hexagonal MnHf3Y3Sb2 (#189) / ML-DFT (r2SCAN) / mass per unit volume 8.31 g/cm³
Sr2GaSbO6 (I4/m), Si on Ga's site / ML-hybrid DFT (HSE06) (remark: further charges may be stable) / (0/+) donor level below the conduction band 0.00 eV